{"compound": "orthorhombic monocalcium gallate (CaGa2O4)", "space_group": "Pnma, no. 62", "system": "H_i center", "method": "an ML model of the study of a defect (r²SCAN, against HSE06's band edges)", "remark": "further charges may be stable", "defect formation energy for a midgap Fermi level, minimized over the allowed atomic chemical potentials [eV]": 0.82}
{"compound": "monoclinic CsCu3TiSe4", "space_group": "P2_1/m, no. 11", "system": "Cr_Cu center, in the growth that favours it most", "method": "ML-r²SCAN+rVV10 with HSE06 band edges", "remark": "further charges may be stable", "formation energy with the Fermi level at midgap [eV]": 1.40}
{"compound": "monoclinic SrAcF5", "space_group": "C2/c, no. 15", "system": "Ac_Sr center, in the growth that favours it most", "method": "ML-r²SCAN with HSE06 band edges", "remark": "further charges may be stable", "formation energy with the Fermi level at midgap [eV]": -2.50}
{"compound": "CuSc2InS4", "space_group": "R3m", "system": "Cu on In's site, in the growth that favours it most", "method": "ML-r²SCAN+rVV10 with HSE06 band edges", "remark": "further charges may be stable", "formation energy with the Fermi level at midgap [eV]": 0.44}
{"compound": "Sr2DyNbO6", "space_group": "P21/c", "system": "Eu on Dy's site, in the growth that favours it most", "method": "ML-r²SCAN with HSE06 band edges", "remark": "further charges may be stable", "formation energy with the Fermi level at midgap [eV]": 0.02}
{"compound": "trigonal BaCd2O3", "space_group": "P-3m1, no. 164", "system": "Ba_i center, in the growth that favours it most", "method": "ML-r²SCAN with HSE06 band edges", "remark": "further charges may be stable", "formation energy with the Fermi level at midgap [eV]": 3.60}
{"compound": "benitoite-type KMgP3O9", "system": "K_P center, in the growth that favours it most", "method": "ML-r²SCAN with HSE06 band edges", "remark": "further charges may be stable", "formation energy with the Fermi level at midgap [eV]": 4.29}
{"compound": "triclinic Sr4Zr3TiO12", "space_group": "P1, no. 1", "system": "Zr_Ti center, in the growth that favours it most", "method": "ML-r²SCAN with HSE06 band edges", "remark": "further charges may be stable", "formation energy with the Fermi level at midgap [eV]": -0.17}
{"compound": "trigonal barium tetragermanate (BaGe4O9)", "space_group": "P321, no. 150", "system": "Ag_Ge center", "method": "an ML model of the study of a defect (r²SCAN, against HSE06's band edges)", "remark": "further charges may be stable", "defect formation energy for a midgap Fermi level, minimized over the allowed atomic chemical potentials [eV]": 3.36}
{"compound": "tetragonal Zn3FeS4", "space_group": "I-42m, no. 121", "system": "Ag_Fe center, in the growth that favours it most", "method": "ML-r²SCAN with HSE06 band edges", "remark": "further charges may be stable", "formation energy with the Fermi level at midgap [eV]": 0.29}
{"compound": "monoclinic LiZrCu2I7", "space_group": "P2, no. 3", "system": "Mg_Cu center", "method": "an ML model of the study of a defect (r²SCAN+rVV10, against HSE06's band edges)", "remark": "further charges may be stable", "defect formation energy for a midgap Fermi level, minimized over the allowed atomic chemical potentials [eV]": 0.92}
{"compound": "rhombohedral molybdenum(IV) telluride (MoTe2)", "space_group": "R3m, no. 160", "system": "Ta_Mo center, in the growth that favours it most", "method": "ML-r²SCAN+rVV10 with HSE06 band edges", "remark": "further charges may be stable", "formation energy with the Fermi level at midgap [eV]": -0.24}
{"compound": "Cu2MgGeSe4", "space_group": "Pmn21", "system": "Ni on Cu's site", "method": "an ML model of the study of a defect (r²SCAN, against HSE06's band edges)", "remark": "further charges may be stable", "defect formation energy for a midgap Fermi level, minimized over the allowed atomic chemical potentials [eV]": 0.67}
{"compound": "monoclinic Ag2CdSiSe2S2", "space_group": "C2, no. 5", "system": "F_Se center, in the growth that favours it most", "method": "ML-r²SCAN with HSE06 band edges", "remark": "further charges may be stable", "formation energy with the Fermi level at midgap [eV]": 1.15}
{"compound": "monoclinic Cs2Cu3Au3S4", "space_group": "Cm, no. 8", "system": "Va_S center, in the growth that favours it most", "method": "ML-r²SCAN+rVV10 with HSE06 band edges", "remark": "further charges may be stable", "formation energy with the Fermi level at midgap [eV]": 1.56}
{"compound": "orthorhombic MoTe2O7", "space_group": "Pmn2_1, no. 31", "system": "Cu_i center", "method": "an ML model of the study of a defect (r²SCAN+rVV10, against HSE06's band edges)", "remark": "further charges may be stable", "defect formation energy for a midgap Fermi level, minimized over the allowed atomic chemical potentials [eV]": 0.62}
{"compound": "triclinic Sb2OSe2", "space_group": "P-1, no. 2", "system": "Sb_Se center, in the growth that favours it most", "method": "ML-r²SCAN+rVV10 with HSE06 band edges", "remark": "further charges may be stable", "formation energy with the Fermi level at midgap [eV]": 0.95}
{"compound": "orthorhombic BaZn2Se3", "space_group": "Pmn2_1, no. 31", "system": "Y_Ba center, in the growth that favours it most", "method": "ML-r²SCAN with HSE06 band edges", "remark": "further charges may be stable", "formation energy with the Fermi level at midgap [eV]": 0.74}
{"compound": "Ca3Si2O7", "space_group": "Cmc21", "system": "interstitial Ca, in the growth that favours it most", "method": "ML-r²SCAN with HSE06 band edges", "remark": "further charges may be stable", "formation energy with the Fermi level at midgap [eV]": 4.88}
{"compound": "titanite-type CaAlSiO4F", "system": "P_Si center, in the growth that favours it most", "method": "ML-r²SCAN with HSE06 band edges", "remark": "further charges may be stable", "formation energy with the Fermi level at midgap [eV]": 0.40}
{"compound": "tetragonal MgHgSi2As4", "space_group": "I-4, no. 82", "system": "H_i center", "method": "an ML model of the study of a defect (r²SCAN, against HSE06's band edges)", "remark": "further charges may be stable", "defect formation energy for a midgap Fermi level, minimized over the allowed atomic chemical potentials [eV]": 1.46}
{"compound": "monoclinic CdSiAsP", "space_group": "Cc, no. 9", "system": "Ag_Cd center, in the growth that favours it most", "method": "ML-r²SCAN with HSE06 band edges", "remark": "further charges may be stable", "formation energy with the Fermi level at midgap [eV]": 0.25}
{"compound": "tetragonal ordered Mg0.5Zn0.5Te", "space_group": "I-42d, no. 122", "system": "Va_Zn center, in the growth that favours it most", "method": "ML-r²SCAN+rVV10 with HSE06 band edges", "remark": "further charges may be stable", "formation energy with the Fermi level at midgap [eV]": 0.82}
{"compound": "monoclinic Pb3SiO5", "space_group": "P2_1, no. 4", "system": "Va_Pb center, in the growth that favours it most", "method": "ML-r²SCAN with HSE06 band edges", "remark": "further charges may be stable", "formation energy with the Fermi level at midgap [eV]": 1.14}